Estimates for ideal, clean interfaces

estimated r²SCAN+rVV10 predicts that I4/mmm SrGa4(112) on a P6/mmm BaAg5(10-10) substrate has an ideal work of separation (W_sep) of 1.39 J m⁻².
estimated r²SCAN+rVV10 predicts that Pmmn TaNi3(001) on a P3121 AlPO4(0001) substrate (remark: this method failed a lab check: work of separation) has an ideal work of separation (W_sep) of 1.58 J m⁻².
estimated r²SCAN+rVV10 predicts that P63/mmc Tl(10-10) on Cmcm InI(001) (remark: this method failed a lab check: work of separation) has an ideal work of separation (W_sep) of 0.44 J m⁻².
estimated r²SCAN+rVV10 gives Pm-3m LaPb3(100) on a R-3c GaBO3(10-14) substrate (remark: this method failed a lab check: work of separation) an ideal work of separation (W_sep) of 0.98 J m⁻².